Within ML-r2SCAN+rVV10 with HSE06 band edges, NaBr (110) on an InP (110) substrate is found to have a valence band step from InP to NaBr of -2.40 eV.
Within ML-r2SCAN meta-GGA, the Sc6NiIr2(10-10) surface (#189) is found to have a work function φ of 3.13 eV.
Within ML-HSE06 + SOC, an InxGa1−xP (x = 0.5)/Al0.3125Ga0.6875As0.625P0.375 heterostructure on In0.125Al0.875As(001) (remark: this method failed a lab check) is found to have a conduction band step from In0.5Ga0.5P to Al0.3125Ga0.6875As0.625P0.375 of 0.11 eV.
Within ML-r2SCAN+rVV10, PbGeS2 (#14) is found to have a predicted E_gap of 1.47 eV.